{"formula": "Sr2IGe2Si", "sg": "Fmmm", "xc": "ML-DFT (r2SCAN)", "optical dielectric constant (real part, 633 nm)": 4}
{"formula": "tetragonal GaPd2HfAs", "sg": "P4/nmm", "xc": "ML-DFT (r2SCAN)", "optical dielectric constant (real part, 633 nm)": 2}
{"formula": "hexagonal Sn6Ni6Pa", "sg": "P6/mmm", "xc": "ML-DFT (r2SCAN)", "optical dielectric constant (real part, 633 nm)": 4}
{"formula": "hexagonal Ga3C", "sg": "P6322", "xc": "ML-DFT (r2SCAN)", "optical dielectric constant (real part, 633 nm)": 1}
{"formula": "hexagonal InRhHf", "sg": "P-62m", "xc": "ML-DFT (r2SCAN)", "optical dielectric constant (real part, 633 nm)": 14}
{"formula": "hexagonal Sn7Ti7Mg2Sr28Ba", "sg": "P-6m2", "xc": "ML-DFT (r2SCAN)", "optical dielectric constant (real part, 633 nm)": -1}
{"formula": "cubic ZrMn2Sb", "sg": "Fm-3m", "xc": "ML-DFT (r2SCAN)", "optical dielectric constant (real part, 633 nm)": 3}
{"formula": "hexagonal Hf3Se2S", "sg": "P63/mmc", "xc": "ML-DFT (r2SCAN)", "optical dielectric constant (real part, 633 nm)": -4}